Machine-learned estimates follow: all values approximate what the named method would give, and none is a calculation or measurement. Some random noise has been added.

Using estimated HSE, we find that the binding energy (positive if they attract) (between neutral defects) for interstitial Cu next to interstitial Fe in cubic Y2O3 (Ia-3) is 0.7 eV.
For the binding energy of the complex (isolated defects minus complex) for neutral defects for a Mn–Pt defect pair ($\mathrm{Mn_{Ga}}$–$\mathrm{Pt_{Ga}}$) in gallium monoarsenide (GaAs), the estimated HSE value is about 0.7 eV.
When the bismuth–fluorine complex (Bi_O–F_i) in cubic scandium sesquioxide (Ia-3, cubic) is treated with estimated HSE, the binding energy (positive if they attract) (between neutral defects) is 2.04 eV.
The short answer is that the estimated HSE binding energy E_b (> 0 is attractive) for neutral defects for In on Ga's site next to Sc on Ga's site in wurtzite GaN (P63mc) is 0.6 eV.
The estimated HSE result for the binding energy (positive if they attract) (between neutral defects) of a substitutional Na impurity at the Sc site complexed with a Co interstitial in C-type scandium sesquioxide is 6.2 eV.
The binding energy (positive if they attract) (between neutral defects) obtained with estimated HSE for a Mg_Hf-Fᵢ pair in monoclinic HfZrO₄ (hafnium zirconate) (Pc, no. 7, ordered alloy) is about 0.6 eV.
When a complex of an added Nb atom on top of the layer and the Pd adatom at nearest-neighbour separation in monolayer WS$_{2}$ is treated with estimated HSE, the binding energy (neutral pair relative to its separate neutral parts, positive if bound) is about 1.4 eV.
The estimated HSE number for the binding energy Eb (neutral defects, energy cost of separating the pair) of a Pd substitutional on B complexed with a Ti interstitial in cubic BAs is about 1.7 eV.
If estimated HSE is used for an interstitial vanadium atom complexed with substitutional Se on the O site in hexagonal La2O3 (P-3m1, no. 164), the resulting binding energy (positive if they attract) (between neutral defects) is about 0.4 eV.
At the estimated HSE level, the complex binding energy (neutral pair from neutral constituents, positive = bound) for interstitial Mn next to interstitial Ti in h-BN (P63/mmc) is 1.8 eV.
Density functional theory with estimated HSE puts the E$_b$ (> 0 is attractive) for neutral defects for a pair made of a calcium substitutional on titanium and a missing oxygen atom in tetragonal strontium titanium trioxide (I4/mcm, tetragonal) at 4.8 eV.
The predicted binding energy of the complex for neutral defects (isolated defects minus complex) for a vanadium interstitial defect paired with a missing B atom in cubic AsB, using estimated HSE, is about 3.3 eV.
What does estimated HSE give for the E$_{bind}$ (neutral pair from neutral constituents, isolated defects minus complex) of $\mathrm{H_{As}}$-$\mathrm{Li_{i}}$ in zinc-blende AlAs (F$\bar{4}$3m)? 1.0 eV.
System: a defect pair of tin incorporated on the indium sublattice and strontium incorporated on the gallium sublattice in CuAu-type InGaAs2 (an ordered alloy); functional: estimated HSE; binding energy (positive if they attract) (between neutral defects): 1.25 eV.
